These calculated values have been blurred a little, so none is exact.

Here the pair binding energy (Fermi energy at mid-gap, positive if bound) for V_Hf–F_O in HfZrO₄ (Pc, an ordered alloy) (remark: F_O–v_Hf can rearrange into a lower defect; v_Hf can rearrange into a lower defect) is given by approximate HSE06 as about 1.9 eV.
Turning to a-Ti₀.₅₀Si₀.₅₀/Si contact sample #13 with Si-site Se in the film (site #1, neighbors 3 × Ti, 3 × Si), the approximate HSE06 + spin-orbit coupling segregation energy relative to the bulk amounts to -2.9 eV.
The short answer is that the approximate PBE0 charge-state transition level (2+/1+) referenced to the VBM for Cuᵢ–Sr_Hf in m-HfO₂ is about 0.87 eV.
Q: What is the approximate HSE06 segregation energy from bulk GaN for the hydrogen interstitial at the interface between AlN and the GaN(0001) substrate (2.85×10¹⁴ per cm²)? A: about -0.10 eV.
The approximate r2SCAN number for the pair binding energy ((F_O–Ga_Zr)⁰ from F_O¹⁺ + Ga_Zr¹⁻, positive if bound) of Ga_Zr–F_O in monoclinic ZrO₂ is about 0.65 eV.
At the approximate r2SCAN level, the charge-state transition level (0/2−) referenced to the VBM for Hᵢ–V_N in β-Si₃N₄ (remark: the host may rearrange around v_N–H_i(0)) is 3.23 eV.
The pair binding energy (neutral pair from neutral constituents, positive if bound) that approximate HSE06 assigns to Cu_Ga–Be_Ga in zinc-blende GaAs is -0.47 eV.
For La_Zr–C_O in HfZrO₄ (Pc, an ordered alloy), approximate HSE06 gives the pair binding energy (neutral pair from neutral constituents, positive if bound) as 2.9 eV.
The highest solute-jump saddle-point energy E_sp obtained with approximate r2SCAN for Y migration by the vacancy mechanism in Al2O3 (R-3c, corundum, on Al's site, paired with a vacancy of Al, charge -3) is 2.45 eV.
Our approximate r2SCAN estimate of the energy at the Si site in the second atomic layer of Si₀.₅Ge₀.₅ relative to the main interface site for an interfacial B_Ge or B_Si defect in the Si₀.₅Ge₀.₅/Si(001) heterostructure (1.69×10¹⁴ per cm²) (remark: the alloy is an ordered stand-in) is about 0.03 eV.
Result for Mg(0001) on top of C(110) (diamond type), approximate r2SCAN+rVV10 with HSE06 band edges level, n-type Schottky barrier: about 4.3 eV.
Using approximate r2SCAN, we find that the charge-state transition level (3−/5−) referenced to the VBM for Ta_Hf–C_O in ferroelectric orthorhombic HfO₂ (remark: some electrons of C_O–Ta_Hf(-5) may be the host's own; C_O–Ta_Hf(-5) may not be converged) is about 5.01 eV.
The approximate r2SCAN value of the pair binding energy ((Mg_Zn–V_Zn)¹⁺ from Mg_Zn⁰ + V_Zn¹⁺, positive if bound) for Mg on Zn's site next to a vacancy of Zn in InGaZnO4 (P2/m, an ordered alloy) (remark: the host may rearrange around Mg_Zn–v_Zn(+1); a lower state of Mg_Zn–v_Zn(+1) may be missing; the host may rearrange around v_Zn(+1); a lower state of v_Zn(+1) may be missing) is 0.11 eV.
For Ge on Si's site next to interstitial O in beta-Si3N4 (P63/m) (remark: the host may rearrange around Ge_Si–O_i(-2)), we find the approximate PBE0 charge-state transition level (0/2−) referenced to the VBM to be about 2.9 eV.
With exchange and correlation described by approximate HSE06, the segregation energy from bulk Si₀.₇₅Ge₀.₂₅ for an interfacial Be_Ge or Be_Si defect in the Si₀.₇₅Ge₀.₂₅/Si(110) heterostructure (1.19×10¹⁴ per cm²) (remark: the alloy is an ordered stand-in) is about 0.00 eV.
